MgMn(SiO3)2 (R-3) / ML-r²SCAN+U / hole eff. mass 12.5 m₀
cadmium iron oxide (Cd3Fe9O16) (Pm, no. 6) / ML-r²SCAN+U / hole eff. mass 4.3 m₀
zirconium titanium oxide (ZrTi15O32) (P2/m, no. 10) / ML-r²SCAN / hole eff. mass 2.53 m₀
CdBe2SeS2 (Imm2, no. 44) / ML-HSE06 with spin-orbit coupling where it matters, averaged at 300 K, over all directions / direction-averaged hole mass from HSE06 0.62 m₀